{"formula": "C6H11Cl2N3O10", "sg": "P-1", "xc": "ML-r²SCAN", "r²SCAN bandgap excluding SOC [eV]": 4.32}
{"formula": "TlCa2RhO4", "sg": "Cmmm", "xc": "ML-r²SCAN", "r²SCAN bandgap excluding SOC [eV]": 0.71}
{"formula": "Br5Rb2Sb", "sg": "I4mm", "xc": "ML-r²SCAN", "r²SCAN bandgap excluding SOC [eV]": 2.86}
{"formula": "BaF6HgNi", "sg": "P312", "xc": "ML-r²SCAN", "r²SCAN bandgap excluding SOC [eV]": 2.78}